ML estimates for real and hypothetical materials (not first-principles results).

Compound & Symmetry & Case & Functional & Remark & Result \\
\hline
orthorhombic RbCu$_{2}$I$_{3}$ & Pnma & (100) facet, from the bulk band edges & ML-hybrid DFT (HSE06) & - & valence band maximum below the vacuum level 5.37 eV \\
crystalline V$_{3}$TiN$_{4}$/a-SiO$_{2}$ gate stack & - & - & ML-DFT (r2SCAN) & a learned potential made the glass & W$_{sep}$ (unrelaxed) 0.62 J m⁻² \\
Hf3ZrSe8O24 & P21/c & Cl on O's site, in the growth that favours it most & ML-r2SCAN with HSE06 band edges & further charges may be stable & defect formation enthalpy with the Fermi energy at midgap 1.67 eV \\
triclinic C$_{12}$H$_{10}$I$_{2}$N$_{2}$ & P$\bar{1}$ & - & ML-hybrid DFT (HSE06) & - & estimated band gap 3.24 eV \\
AlNpS4 & I222 & (011) surface & ML-r2SCAN+rVV10 & - & valence band maximum below the vacuum level 6.34 eV \\
In0.25Al0.75P/In0.375Al0.5625Ga0.0625P on GaAs(001) & - & - & ML-HSE06 + SOC & this method failed a lab check & valence-band offset (first layer minus the second layer) -0.05 eV \\
a-Lu$_{18.5}$Ge$_{14.8}$Al$_{3.7}$O$_{63}$ & - & - & ML-r2SCAN with HSE06's shift & a learned potential made the glass; this method failed a lab check & estimated optical band gap (Tauc) 4.71 eV \\
F₆NaRh(210) & Pna2₁, orthorhombic & - & ML-r2SCAN+U+rVV10 & - & surface energy γ 0.26 J m⁻² \\
Fm-3m Ca(111) on Cm B4C(010) & - & - & ML-r2SCAN+rVV10 with HSE06 band edges & this method failed a lab check & n-type barrier height 2.23 eV \\
tetragonal Ca$_{2}$LaNi$_{6}$Zn$_{9}$ & I4/mmm & - & ML-DFT (r2SCAN) & - & plasma energy 3.78 eV \\
monoclinic Ti$_{3}$SnO$_{8}$ & P2 & Cd interstitial defect ($\mathrm{Cd_{i}}$) & an ML model of the study of a defect (r2SCAN, against HSE06's band edges, with one trapped carrier's self-interaction removed) & further charges may be stable & ΔH$_{f}$ of the defect at E$_{F}$ = E$_{VBM}$ + E$_{g}$/2 in its most favorable growth limit 1.78 eV \\
Tl2Ga2P2O7 & P-3m1 & - & ML-DFT (r2SCAN) & - & bulk modulus B$_{0}$ 47.6 GPa \\
Ag2FeCrO4 & P-3m1 & (0001) surface, from the bulk band edges & ML-hybrid DFT (HSE06) & - & valence band maximum below the vacuum level 4.70 eV \\
ZnMo2O7 & P21 & F on O's site & ML-r2SCAN with HSE06 band edges & further charges may be stable & (−1/0) CTL above the VBM 4.66 eV \\
monoclinic NaCa$_{4}$Mg$_{2}$NdS$_{8}$ & C2/m & - & ML-DD-r2SCANH & 4f levels left out & estimated band gap 3.93 eV \\
Ti$_{3}$Ir/AlGaN$_{2}$(000$\bar{1}$) & - & - & ML-r2SCAN with HSE06 band edges & this method failed a lab check & n-type barrier height 1.54 eV \\
amorphous SiO$_{2}$–HfO$_{2}$ dielectric stack incorporating a layer of In–Ga–O with cation fractions of 75% In and 25% Ga & - & - & ML-DFT (r2SCAN) & a learned potential made the glass; this method failed a lab check; the HfO2 is largely crystalline & gate threshold voltage shift -0.109 V \\
rhombohedral YFe$_{2}$RuB$_{2}$ & R$\bar{3}$m & neutral Fe vacancy defect ($\mathrm{Vac_{Fe}}$), Fe-rich & ML-DFT (r2SCAN) & - & E$_{form}$ 1.93 eV \\
cubic SrZrO$_{3}$ & Pm$\bar{3}$m & La at the Sr position ($\mathrm{La_{Sr}}$) & ML-r2SCAN with HSE06 band edges & further charges may be stable & (0/+1) CTL above the VBM 4.83 eV \\
a-Ti$_{27.7}$Ca$_{11.9}$O$_{47.2}$N$_{13.3}$ & - & - & ML-DFT (r2SCAN) & a learned potential made the glass & low-frequency dielectric constant 24.9 \\
amorphous germanium-silicon-selenium (28 at.% Ge, 15 at.% Si and 57 at.% Se) & - & - & ML-r2SCAN+D3 & a learned potential made the glass & E$_{form}$ -0.23 eV/atom \\
junction between ZnTe$_{0.3125}$Se$_{0.6875}$ and cadmium selenide grown on GaAs(001) & - & - & ML-HSE06 + SOC & this method failed a lab check & valence-band offset (first layer minus the second layer) 0.34 eV \\
NdYB2N4 & R32 & neutral Y vacancy, Y-rich & ML-DFT (r2SCAN) & - & E$_{form}$ 9.94 eV \\
amorphous SiO$_{2}$–HfO$_{2}$ dielectric stack incorporating a layer of Gd–Na–O with cation fractions of 50% Gd and 50% Na & - & - & ML-DFT (r2SCAN) & a learned potential made the glass; this method failed a lab check; the HfO2 is largely crystalline & gate threshold voltage shift -1.101 V \\
orthorhombic BaAgScSe$_{2}$Te & Cmcm & - & ML-DFT (r2SCAN) & - & effective mass (holes) 0.46 m0 \\
Cr(110) on SiC(110) (zinc blende structure) & - & - & ML-r2SCAN+rVV10 with HSE06 band edges & - & n-type barrier height 0.51 eV \\
molybdenum mononitride (10$\bar{1}$0)/actinium oxychloride (001) contact & - & - & ML-r2SCAN+rVV10 with HSE06 band edges & this method failed a lab check & n-type barrier height 1.80 eV \\
hexagonal Ti$_{2}$Pd$_{3}$Al & P6$_{3}$/mmc & - & ML-DFT (r2SCAN) & - & heat of formation -0.63 eV/atom \\
trigonal MnReTaO$_{7}$ & P$\bar{3}$ & - & ML-r2SCAN+U+rVV10 & - & shear modulus 30.1 GPa \\
a-Y$_{27.9}$Ti$_{6.4}$Sr$_{5.6}$O$_{60.2}$ & - & - & ML-r2SCAN+rVV10 & a learned potential made the glass & material density 4.84 g/cm³ \\
Si$_{3}$Ge covered by a-Hf$_{0.9}$Al$_{0.1}$O$_{1.95}$ & - & - & ML-r2SCAN with hybrid band edges & a learned potential made the glass; this method failed a lab check & conduction band offset (insulator minus the semiconductor) 1.87 eV \\
In2TeS4 & P42/mcm & neutral Te vacancy, Te-rich & ML-DFT (r2SCAN) & - & E$_{form}$ 1.46 eV \\